Predictions of a model fitted to DFT for materials that may not exist.

| formula | space group | case | functional | remark | estimated surface band gap [eV] |
|---|---|---|---|---|---|
| (001) orthorhombic CdTi₂O₅ surface | Cmcm, No. 63 | - | ML-r²SCAN+U | - | 3.1 |
| (101̄4) rhombohedral SrGa₂O(BO₃)₂ surface | R32, No. 155 | - | ML-r2SCAN meta-GGA | - | 3.8 |
| (101) monoclinic NiCoSnO₅ surface | Cc, No. 9 | - | ML-r²SCAN+U | - | 0.2 |
| ZnAg3Hg4S3Cl7 | P-1 | (110) surface | ML-r²SCAN+rVV10 | - | 1.9 |
| (110) tetragonal magnesium titanate surface | I4/mcm, No. 140 | - | ML-r2SCAN meta-GGA | - | 2.6 |
| (021) orthorhombic dysprosium bromide surface | Cmcm, No. 63 | - | ML-r²SCAN+rVV10 | 4f levels left out | 3.0 |
| (110) tetragonal Ti₂Ni₂InP surface | I4̄2d, No. 122 | - | ML-r2SCAN meta-GGA | - | 0.2 |
| (0001) 6H-perovskite Ba₃ZnSb₂O₉ surface | - | - | ML-r²SCAN+U | - | 2.9 |
| (100) triclinic Tl₃Sn₃AsS₁₂ surface | P1̄, No. 2 | - | ML-r²SCAN+rVV10 | - | 1.7 |
| (100) monoclinic InGeF₇ surface | P2₁, No. 4 | - | ML-r2SCAN meta-GGA | - | 3.7 |
| BaAg2Se2 | Pnma | (100) surface | ML-r2SCAN meta-GGA | - | 0.7 |
| (102) monoclinic zirconia surface | P2₁/c, No. 14 | - | ML-r2SCAN meta-GGA | - | 3.9 |